Machine-learning estimates, not calculations

Crystal & Space group & Case & Functional & Remark & Result \\
\hline
silicon & - & Au on Si's site next to interstitial Cl & ML-predicted HSE06 & - & binding energy (positive if they attract) (Au_Si(+1) + Cl_i(+1) → Au_Si–Cl_i(+2)) 0.67 eV \\
2H-MoS2 & - & extra Ni atom between lattice sites immediately neighbouring the Li_i defect & ML-HSE06 & - & binding energy (positive if they attract) (Li_i(+1) + Ni_i(+1) → Li_i–Ni_i(+2)) -0.44 eV \\
bixbyite Sc2O3 & - & K_Sc substitutional defect with a single Ta atom replacing Sc as its nearest neighbour & ML-HSE06 & shallow levels aren't counted & transition level for +3/+2 relative to the VBM 0.12 eV \\
zinc-blende SiGe & - & Al_Si-Pt_Ge pair, an ordered alloy & estimated HSE06 & - & energy gain upon Al_Si(-1) + Pt_Ge(+1) → Al_Si–Pt_Ge(0) 0.67 eV \\
2H-WS2 & P63/mmc & C substituting for S and C occupying one S site on neighbouring sites & estimated HSE06 & - & binding energy of the complex formed via C_S(-1) + C_S(-1) → C_S–C_S(-2) 0.2 eV \\
baddeleyite-type HfO2 & - & interstitial Cu next to interstitial F & ML-HSE06 & - & binding energy, neutral complex from neutral partners 4.36 eV \\
rutile SnO2 & P42/mnm & Hf_Sn-Mg_Sn complex & ML-predicted HSE06 & shallow levels aren't counted & energy of the +1/0 transition above the valence band top 0.44 eV \\
ZnS & F-43m & antimony migration by the interstitial mechanism, zinc-blende, charge 0 & surrogate HSE06 & - & migration barrier 0.67 eV \\
rhombohedral LaAlO3 & - & W atom occupying a La site next to W replacing a La atom & ML-estimated HSE06 & shallow levels aren't counted & (+4/+3) level measured from the valence band maximum 2.68 eV \\
corundum (Al2O3) & - & Sn_Al substitution beside Hf in place of one Al atom & ML-HSE06 & shallow levels aren't counted & -1/-2 level relative to the VBM 7.46 eV \\
CaF2 & Fm-3m & Zn_Ca-C_i complex & estimated HSE06 & - & fixed-charge binding energy for Zn_Ca(-1) + C_i(-1) → Zn_Ca–C_i(-2) 1.03 eV \\
cubic In2O3 & - & one Ag atom in place of a host In atom with the Cu_In substitutional defect as its nearest neighbour & estimated HSE06 & shallow levels aren't counted & 0/-1 thermodynamic level (from VBM) 1.24 eV \\
ceria (CeO2) & - & Li on Ce's site next to Li on Ce's site & ML-HSE06 & shallow levels aren't counted & transition level above valence band (0/-1) 1.16 eV \\
hexagonal La2O3 & P-3m1 & N on the O sublattice directly beside the N-on-O substitution & ML-predicted HSE06 & shallow levels aren't counted & ε(+3/+2) − E_V 2.37 eV \\
GaP & - & vacancy-mediated Li_Ga (V_Ga partner) carrying total charge -5, zinc-blende & ML-predicted r2SCAN & - & migration barrier 1.82 eV \\
zinc-blende ZnSe & - & O at an interstitial site directly beside the Zr_Zn substitutional defect & ML-estimated HSE06 & shallow levels aren't counted & thermodynamic +1/0 level above the valence band 1.87 eV \\
wurtzite BeO & - & iron in place of one beryllium atom beside a F_O substitution & ML-HSE06 & - & binding energy of the neutral pair 2.37 eV \\
monoclinic ZrO2 & - & single Mo atom replacing Zr adjacent to an extra Mn atom between lattice sites & ML-estimated HSE06 & - & binding energy (positive if they attract) (Mo_Zr(+1) + Mn_i(+1) → Mo_Zr–Mn_i(+2)) 0.31 eV \\
zincite (ZnO) & - & Na_Zn-Te_O complex & surrogate HSE06 & - & complex binding energy, Na_Zn(-1) + Te_O(+2) + 3 h⁺ → Na_Zn–Te_O(+4) 3.37 eV \\
rutile GeO2 & - & diffusing Mo interstitials in charge state +2 & ML-predicted r2SCAN & - & migration energy 1.52 eV \\
zinc-blende InP & - & Y on In's site next to interstitial C & surrogate HSE06 & - & equilibrium binding energy at the valence band's top 0.36 eV \\
HfZrO4 & Pc & N_O-Y_Zr complex, an ordered alloy & ML-estimated HSE06 & - & binding energy (positive if they attract) (Fermi level at the host's own trapped hole's level) 0.31 eV \\
β-Ga2O3 & - & O atom at an interstitial site beside La replacing a Ga atom & surrogate HSE06 & shallow levels aren't counted & location of ε(+1/0) above the valence band edge 1.48 eV \\
4H-SiC & P63mc & As on C's site next to Ti on C's site & ML-estimated HSE06 & - & complex binding energy, As_C(+1) + Ti_C(+1) → As_C–Ti_C(+2) -0.15 eV \\